Estimates for ideal, clean interfaces

Im-3m Nb(100) on a Fm-3m Co2MnSi(111) substrate was studied in ML-estimated r2SCAN+rVV10, where its work of separation W_sep equals 4.94 J/m².
Within ML-estimated r2SCAN+rVV10, P42/mnm TaO2(100) on a P42/mnm Ti2N(110) substrate is found to have a work of separation W_sep of 2.56 J/m².
Pm-3n Nb3Au(100) on a Fm-3m CaF2(110) substrate was studied in ML-estimated r2SCAN+rVV10 (remark: this method failed a lab check: work of separation), where its work of separation W_sep equals 1.11 J/m².
Within ML-estimated r2SCAN+rVV10, P-31m Li2ZrF6(10-11) on a P63/mmc InGaO3(10-10) substrate is found to have a work of separation W_sep of 0.55 J/m².
Pm-3m NiAl(110) on a P42/mnm MgH2(110) substrate was studied in ML-estimated r2SCAN+rVV10 (remark: this method failed a lab check: work of separation), where its work of separation W_sep equals 1.25 J/m².
Pm-3m TmIn3(110) on an I4/mmm Na2HgO2(110) substrate was studied in ML-estimated r2SCAN+rVV10 (remark: this method failed a lab check: work of separation), where its work of separation W_sep equals 1.65 J/m².
Within ML-estimated r2SCAN+rVV10, Pmmn RuB2(001) on a Fm-3m AgCl(100) substrate (remark: this method failed a lab check: work of separation) is found to have a work of separation W_sep of 1.68 J/m².
Within ML-estimated r2SCAN+rVV10, Fm-3m HfC(100) on a C2/c YNbO4(010) substrate (remark: this method failed a lab check: work of separation) is found to have a work of separation W_sep of 0.84 J/m².
Pm-3m Pd3Sn(111) on a Fd-3m C(111) substrate was studied in ML-estimated r2SCAN+rVV10 (remark: this method failed a lab check: work of separation), where its work of separation W_sep equals 3.77 J/m².
Within ML-estimated r2SCAN+rVV10, F-43m TmNiSb(110) on a F-43m YNiBi(100) substrate is found to have a work of separation W_sep of 2.09 J/m².
a Ca(001)/MoB2(01−12) stack was studied in ML-estimated r2SCAN+rVV10 (remark: this method has passed no lab check, and failed one on pairs that react), where its work of separation W_sep equals 2.44 J/m².
P-43m Cu3TaS4(110) on Fm-3m PbTe(110) was studied in ML-estimated r2SCAN+rVV10, where its work of separation W_sep equals 0.7 J/m².
Cmcm Hf3AlN(010) on a C2/c SrGa4O7(100) substrate was studied in ML-estimated r2SCAN+rVV10 (remark: this method failed a lab check: work of separation), where its work of separation W_sep equals 3.78 J/m².
Cmcm NbB(010) on a Pnnm NiSb2(101) substrate was studied in ML-estimated r2SCAN+rVV10, where its work of separation W_sep equals 3.05 J/m².
P63mc Ru7B3(0001) on a Pm-3n Nb3Te(111) substrate was studied in ML-estimated r2SCAN+rVV10, where its work of separation W_sep equals 5.56 J/m².
Within ML-estimated r2SCAN+rVV10, Pm-3m ScAl3(110) on a P63/mcm Zr5Ge3(10-10) substrate is found to have a work of separation W_sep of 3.19 J/m².